Machine-learning estimates, not calculations

| crystal | symmetry | system | theory | remark | result |
|---|---|---|---|---|---|
| rhombohedral lanthanum aluminate | - | complex formed by a molybdenum substitutional on aluminum and a magnesium substitutional on aluminum (Mo_Al–Mg_Al) | estimated DFT-HSE06 | shallow levels aren't counted | (+2/+1) double donor level above the valence band 2.47 eV |
| baddeleyite-type hafnium oxide | - | complex formed by a bromine substitutional on oxygen and an aluminum substitutional on hafnium (Br_O–Al_Hf) | estimated DFT-HSE06 | shallow levels aren't counted | (+4/+2) transition level above the valence band 0.47 eV |
| CuAu-type In0.5Ga0.5As | - | complex formed by a scandium substitutional on gallium and a niobium substitutional on gallium (Sc_Ga–Nb_Ga), an ordered alloy | ML-estimated DFT-HSE06 | shallow levels aren't counted | (+2/0) transition level above the valence band 0.34 eV |
| sapphire (alumina) | - | complex formed by an interstitial cobalt atom and a fluorine substitutional on oxygen (Co_i–F_O) | surrogate DFT-HSE06 | shallow levels aren't counted | (+4/+3) transition level above the valence band 0.56 eV |
| wurtzite AlN | P63mc | Mo on Al's site next to O on N's site | ML-predicted DFT-HSE06 | shallow levels aren't counted | (+4/+3) transition level above the valence band 0.21 eV |
| tetragonal strontium titanate | I4/mcm, No. 140 | complex formed by a lanthanum substitutional on strontium and a gallium substitutional on oxygen (La_Sr–Ga_O) | surrogate DFT-HSE06 | shallow levels aren't counted | (+2/+1) double donor level above the valence band 2.31 eV |
| hafnon (hafnium silicate) | - | complex formed by a nickel substitutional on silicon and a silver substitutional on silicon (Ni_Si–Ag_Si) | ML-DFT-HSE06 | shallow levels aren't counted | (-3/-4) transition level above the valence band 3.41 eV |
| monoclinic zirconia | - | complex formed by an interstitial vanadium atom and a beryllium substitutional on zirconium | ML-predicted DFT-HSE06 | shallow levels aren't counted | (+1/0) donor level above the valence band 3.09 eV |
| wurtzite gallium nitride | P63mc, No. 186 | complex formed by a tantalum substitutional on gallium and a chlorine substitutional on nitrogen (Ta_Ga–Cl_N) | estimated DFT-HSE06 | shallow levels aren't counted | (+4/+2) transition level above the valence band 1.57 eV |
| low quartz (silica) | - | complex formed by an interstitial nitrogen atom and a germanium substitutional on silicon (N_i–Ge_Si) | estimated DFT-HSE06 | shallow levels aren't counted | (+2/+1) double donor level above the valence band 0.74 eV |
| 2H-molybdenum disulfide | - | complex formed by an interstitial sodium atom and an interstitial manganese atom (Na_i–Mn_i) | ML-DFT-HSE06 | shallow levels aren't counted | (+2/+1) double donor level above the valence band 0.93 eV |
| 4H-SiC | P63mc | As on C's site next to interstitial C | surrogate DFT-HSE06 | shallow levels aren't counted | (+2/+1) double donor level above the valence band 1.16 eV |
| C | Fd-3m | Ni on C's site next to O on C's site | surrogate DFT-HSE06 | shallow levels aren't counted | (+1/0) donor level above the valence band 1.25 eV |
| zinc-blende indium phosphide | F-43m, No. 216 | complex formed by a rhenium substitutional on indium and a magnesium substitutional on indium (Re_In–Mg_In) | estimated DFT-HSE06 | shallow levels aren't counted | (+1/0) donor level above the valence band 0.87 eV |
| h-boron nitride | P63/mmc, No. 194 | complex formed by an interstitial hydrogen atom and a tantalum substitutional on boron (H_i–Ta_B) | estimated DFT-HSE06 | shallow levels aren't counted | (+3/+1) transition level above the valence band 0.64 eV |
| wurtzite zinc oxide | P63mc, No. 186 | complex formed by a molybdenum substitutional on zinc and a copper substitutional on zinc (Mo_Zn–Cu_Zn) | surrogate DFT-HSE06 | shallow levels aren't counted | (+2/+1) double donor level above the valence band 1.71 eV |
| 2H-tungsten diselenide | - | complex formed by a lithium substitutional on tungsten and a chlorine substitutional on selenium (Li_W–Cl_Se) | surrogate DFT-HSE06 | shallow levels aren't counted | (-1/-2) double acceptor level above the valence band 0.79 eV |
| monoclinic gallium oxide | - | complex formed by a carbon substitutional on gallium and an aluminum substitutional on gallium (C_Ga–Al_Ga) | ML-predicted DFT-HSE06 | shallow levels aren't counted | (+2/+1) double donor level above the valence band 0.44 eV |
| ordered Hf0.5Zr0.5O2 | Pc, No. 7 | complex formed by an oxygen-site vacancy and a sodium substitutional on zirconium (V_O–Na_Zr), an ordered alloy | surrogate DFT-HSE06 | shallow levels aren't counted | (-2/-3) triple acceptor level above the valence band 4.91 eV |
| cuprous oxide (Cu2O) | Pn-3m, No. 224 | complex formed by an interstitial lithium atom and a titanium substitutional on copper (Li_i–Ti_Cu) | surrogate DFT-HSE06 | shallow levels aren't counted | (+1/0) donor level above the valence band 1.3 eV |
| cubic yttrium oxide | - | complex formed by an interstitial copper atom and an arsenic substitutional on oxygen (Cu_i–As_O) | ML-estimated DFT-HSE06 | shallow levels aren't counted | (+4/+3) transition level above the valence band 1.46 eV |
| diamond-cubic Ge | Fd-3m | Pt on Ge's site next to interstitial F | estimated DFT-HSE06 | shallow levels aren't counted | (+1/0) donor level above the valence band 0.05 eV |
| hexagonal lanthanum oxide | - | complex formed by a zinc substitutional on lanthanum and a titanium substitutional on lanthanum (Zn_La–Ti_La) | surrogate DFT-HSE06 | shallow levels aren't counted | (+2/+1) double donor level above the valence band 0.73 eV |
| IGZO (InGaZnO4) | P2/m, No. 10 | complex formed by a gallium-site vacancy and an iron substitutional on indium (V_Ga–Fe_In), an ordered alloy | estimated DFT-HSE06 | shallow levels aren't counted | (-2/-3) triple acceptor level above the valence band 1.8 eV |